amorphous tungsten(VI) oxide | ML-r²SCAN with HSE06's shift (remark: a learned potential made the glass; this method failed a lab check) | estimated Tauc gap: 3.90 eV
amorphous Ta12.5Ti10.9Te6.4Ba2.2O68 | ML-r²SCAN with HSE06's shift (remark: a learned potential made the glass; this method failed a lab check) | estimated Tauc gap: 4.04 eV
amorphous As26Sb14Ge39Ta21 | ML-r²SCAN with HSE06's shift (remark: a learned potential made the glass; this method failed a lab check) | estimated Tauc gap: 1.10 eV
amorphous Si73N20B7 oxynitride with 50% N | ML-r²SCAN with HSE06's shift (remark: a learned potential made the glass; this method failed a lab check) | estimated Tauc gap: 4.72 eV